the junction between GaSb and In₀.₂₅Ga₀.₇₅As₀.₂₅Sb₀.₇₅ (substrate: In₀.₁₂₅Al₀.₈₇₅Sb(001)) was studied in ML-HSE06 + spin-orbit coupling (remark: this method failed a lab check), where its hole barrier from the first layer into the second equals 0.07 eV.
the junction between In₀.₅₆₂₅Al₀.₀₆₂₅Ga₀.₃₇₅As and GeSn (Sn content 9.375%) (substrate: Si₀.₂₅Ge₀.₇₅(001)) was studied in ML-HSE06 + spin-orbit coupling (remark: this method failed a lab check), where its hole barrier from the first layer into the second equals -0.60 eV.
Within ML-HSE06 + spin-orbit coupling, In0.4375Ga0.5625As0.3125Sb0.6875/Al0.5625Ga0.4375As on InP(001) (remark: this method failed a lab check) is found to have an electron barrier from the first layer into the second of 0.30 eV.
The (201̄) facet of N₇Zr₁₀ (C2/m) was studied in ML-r2SCAN, where its adsorption energy of H by r2SCAN equals -1.23 eV.
Mg2SeS (Pmmn) was studied in ML-r2SCAN, where its bulk modulus equals 71 GPa.
Within ML-r2SCAN, Li₂O₂Sr (P1) is found to have an electron effective mass of 0.53 m_e.
Within ML-r2SCAN+rVV10, amorphous Sb75Ga25 oxide (remark: a learned potential made the glass) is found to have a formation energy of -1.57 eV/atom.
Cu₂O₂Tl (Imma) was studied in ML-r2SCAN+U, where its hole mass equals 1.74 m_e.